formula, symmetry, case, functional, remark, "E_f(q = +2, EF = E_VBM) [eV]"
zinc selenide (ZnSe), F-43m, "point defect Va_{Zn}, in the growth that favours it most", ML-r2SCAN with HSE06 band edges, further charges may be stable, 1.8
Y3ONS2, C2/m, "point defect C_{N}, in the growth that favours it most", ML-r2SCAN with HSE06 band edges, further charges may be stable, 0.3
Li8N2Se, I41md, "point defect Eu_{Li}, in the growth that favours it most", ML-r2SCAN with HSE06 band edges, further charges may be stable, -1.2
SnMg2HfTe3S2, P-1, "point defect Sn_{Hf}, in the growth that favours it most", ML-r2SCAN+rVV10 with HSE06 band edges, further charges may be stable, 1.0
SnCd2SiP4, I-4, "point defect Va_{P}, in the growth that favours it most", ML-r2SCAN with HSE06 band edges, further charges may be stable, 1.1
Y2O2Se, I4/mmm, "O on Se's site, in the growth that favours it most", ML-r2SCAN with HSE06 band edges, further charges may be stable, 1.2
Ag2MgGeS4, I-4, "Tb on Ag's site, in the growth that favours it most", ML-r2SCAN with HSE06 band edges, further charges may be stable, -0.5
lanthanum oxyfluoride (LaOF), R-3m, "point defect Va_{La}, in the growth that favours it most", ML-r2SCAN with HSE06 band edges, further charges may be stable, 2.5
Ba3P2Se8, P21/c, "point defect N_{Se}, in the growth that favours it most", ML-r2SCAN+rVV10 with HSE06 band edges, further charges may be stable, 2.6
BeZn3O4, I-42m, "point defect O_{Zn}, in the growth that favours it most", ML-r2SCAN with HSE06 band edges, further charges may be stable, 3.5
Sn3Ta7RbGe21Te32, P-43m, "point defect Va_{Te}, in the growth that favours it most", ML-r2SCAN+rVV10 with HSE06 band edges, further charges may be stable, 1.8
CsNiCl3-type cesium cadmium bromide, -, "point defect Se_{Br}, in the growth that favours it most", ML-r2SCAN+rVV10 with HSE06 band edges, further charges may be stable, -0.2
zinc metagermanate (ZnGeO3), R-3c, "point defect Va_{O}, in the growth that favours it most", ML-r2SCAN with HSE06 band edges, further charges may be stable, -3.7
sodium selenide (Na2Se), Fm-3m, "point defect N_{Se}, in the growth that favours it most", ML-r2SCAN+rVV10 with HSE06 band edges, further charges may be stable, 1.3
CoInO3, P63/mmc, "point defect O_{i}, in the growth that favours it most", ML-r2SCAN with HSE06 band edges, further charges may be stable, 2.4
MgCd2V2O8, P21/c, "interstitial O, in the growth that favours it most", ML-r2SCAN with HSE06 band edges, further charges may be stable, 0.8